A fitted model's guesses for materials that may not exist (not first-principles results).

When the Pt3Sn (111)/Sr2TiO4 (001) interface is calculated with ML-r2SCAN+rVV10 (remark: this method failed a lab check), the reversible work per unit area to separate the interface into two free surfaces is 1.12 J/m2.

When germanium interstitial migration in NiPdGe (space group P4/nmm) (path: the easiest) is calculated with ML-r2SCAN on a learned potential's paths, the E_m is 0.92 eV.

We ran ML-HSE06+SOC on Zn0.625Mg0.375S0.9375Te0.0625/In0.1875Ga0.8125As0.8125P0.1875, pseudomorphic on GaAs(001) (remark: this method failed a lab check) and found that its valence band offset (Zn0.625Mg0.375S0.9375Te0.0625 relative to In0.1875Ga0.8125As0.8125P0.1875) is -1.31 eV.

We ran ML-r2SCAN+rVV10 on a learned potential's paths on tellurium diffusion via vacancies in MgTe (magnesium telluride) (space group Pnma) (ion charge: -2, path: the easiest) and found that its E_m is 0.92 eV.